Surrogate-model predictions

compound & method & remark & ideal work of separation [J m⁻²] \\
\hline
film of rock-salt PaN(100) on spinel ZnAl₂S₄(110) & estimated r2SCAN+rVV10 & this method failed a lab check: work of separation & 1.2 \\
Co-terminated CoSi(111) covered by Ru(0001) & estimated r2SCAN+rVV10 & this method has passed no lab check, and failed one on pairs that react & 4.3 \\
film of rutile IrO₂(110) on trigonal Ti₆O(0001) & estimated r2SCAN+rVV10 & - & 6.6 \\
Pm-3m Fe4N(111) on F-43m CdTe(111)B & estimated r2SCAN+rVV10 & this method failed a lab check: work of separation & 1.9 \\